Y2CuSi2O8 (space group Cm) was studied in ML-r2SCAN, where its elastic stiffness constant C66 equals 36.0 GPa.
RbNaCr₂Si₄O₁₂ (space group P-1, No. 2) was studied in ML-r2SCAN+U, where its elastic stiffness constant C66 equals 68.3 GPa.
MgAl3Cd3Pt5 (space group P4/mmm) was studied in ML-r2SCAN, where its elastic stiffness constant C66 equals 61.4 GPa.
Within ML-r2SCAN, Sc₂AlCo₅C₂ (space group P4/mbm, No. 127) is found to have an elastic stiffness constant C66 of 110.5 GPa.
Within ML-r2SCAN, YHg₅Si (space group P4/mmm, No. 123) is found to have an elastic stiffness constant C66 of 19.6 GPa.
Within ML-r2SCAN, BaAuCuGe₂ (space group I4mm, No. 107) is found to have an elastic stiffness constant C66 of 29.2 GPa.
NiRhBi₂ (space group P4/mmm, No. 123) was studied in ML-r2SCAN, where its elastic stiffness constant C66 equals 35.0 GPa.
In₄Sn₂IrO₆ (space group P4/mmm, No. 123) was studied in ML-r2SCAN, where its elastic stiffness constant C66 equals 64.4 GPa.